Surrogate-model predictions

I4/mmm Mn2Au(001) on I41/a HfGeO4(103) by surrogate r2SCAN+rVV10 (remark: this method failed a lab check: work of separation) -> work of separation (WoS) 2.49 J m-2
tetragonal Ta2Si (211)/hexagonal V2AlC (0001) junction by surrogate r2SCAN+rVV10 -> work of separation (WoS) 5.19 J m-2
TiAl (101) coating on N-terminated tungsten carbide-type TaN (10−12) by surrogate r2SCAN+rVV10 (remark: this method has passed no lab check, and failed one on pairs that react) -> interfacial cleavage energy 3.89 J m-2
F-43m CdS(110) on R-3m RbLuO2(0001) by surrogate r2SCAN+rVV10 -> work of separation (WoS) 0.36 J m-2
monoclinic BiO2 (100)/orthorhombic Ca3Ti2O7 (110) junction by surrogate r2SCAN+rVV10 -> work of separation (WoS) 0.9 J m-2
rhombohedral Ba3Nb2O8 (0001)/trigonal Ba5Nb4O15 (0001) junction by surrogate r2SCAN+rVV10 -> work of separation (WoS) 1.62 J m-2
hexagonal Ti3Al (0001)/rhombohedral Sr3V2O8 (0001) junction by surrogate r2SCAN+rVV10 (remark: this method failed a lab check: work of separation) -> work of separation (WoS) 1.43 J m-2
cubic NbN (100)/cubic LaMg3 (110) junction by surrogate r2SCAN+rVV10 -> work of separation (WoS) 2.13 J m-2
I-42d CdSnAs2(110) on P-4m2 AlInAs2(112) [zincblende (110)] by surrogate r2SCAN+rVV10 -> work of separation (WoS) 1.46 J m-2
Cmce LaOS(110) on R-3m CdCN2(11-20) by surrogate r2SCAN+rVV10 -> work of separation (WoS) 0.8 J m-2
cubic LaSb (100)/tetragonal ZnF2 (101) junction by surrogate r2SCAN+rVV10 (remark: this method failed a lab check: work of separation) -> work of separation (WoS) 1.17 J m-2
hexagonal Ni3N (10-11)/hexagonal AlB2 (10-11) junction by surrogate r2SCAN+rVV10 -> work of separation (WoS) 4.64 J m-2